Surrogate-model predictions (not calculations)

Task: estimate the ML-DFT-PBEsol result for La2CuAl2 [C2/m].
Answer: room-temperature resistivity 131 uOhm cm

Q: What does ML-DFT-r2SCAN give for Hf5RuRh4 [P4/mmm]?
A: The room-temperature resistivity is 23.3 uOhm cm.

Task: estimate the ML-DFT-PBEsol result for TeSi [P4/mmm].
Answer: room-temperature resistivity 26.5 uOhm cm

Q: What does ML-DFT-r2SCAN give for Hf4AlC2 [P63/mmc]?
A: The room-temperature resistivity is 25.9 uOhm cm.

Q: What does ML-DFT-r2SCAN give for hafnium digermanide (HfGe2) [P212121]?
A: The room-temperature resistivity is 22.1 uOhm cm.

Q: What does ML-DFT-r2SCAN give for Dy3Ga2Ge3 [P-62m]?
A: The room-temperature resistivity is 37.2 uOhm cm.

Q: What does ML-DFT-PBEsol give for ordered La3Y11Te4.5Se9.5 [P2]?
A: The room-temperature resistivity is 53 uOhm cm.

Q: What does ML-DFT-PBEsol give for Li4Ag3Mo21Pd7 [P2/c]?
A: The room-temperature resistivity is 33.7 uOhm cm.

Q: What does ML-DFT-r2SCAN give for Cu3Pt2Hg [P4/mmm]?
A: The room-temperature resistivity is 4.61 uOhm cm.

Task: estimate the ML-DFT-PBEsol result for Ba2Ir3 [P-3m1].
Answer: room-temperature resistivity 53 uOhm cm

Q: What does ML-DFT-r2SCAN give for Mn2MoAl [Fm-3m]?
A: The room-temperature resistivity is 39.2 uOhm cm.

Q: What does ML-DFT-r2SCAN give for HfZn3 [I4/mmm]?
A: The room-temperature resistivity is 17.0 uOhm cm.